Machine-learning estimates, not calculations

crystal & symmetry & system & functional & result \\
\hline
4H-SiC & - & Ge on Si's site next to interstitial Cr & surrogate HSE06 & defect-pair binding energy for Ge_Si(0) + Cr_i(+1) → Ge_Si–Cr_i(+1) -0.03 eV \\
monoclinic HfO2 & - & Ta on Hf's site next to Ti on Hf's site & ML-predicted HSE06 & binding energy (positive if they attract) (between neutral defects) 1.16 eV \\
wurtzite GaN & P63mc & complex of an interstitial Be atom and F on the N sublattice at nearest-neighbour separation & surrogate HSE06 & binding energy (positive if they attract) (F_N(0) + Be_i(+2) + 2 e⁻ → F_N–Be_i(0)) 1.22 eV \\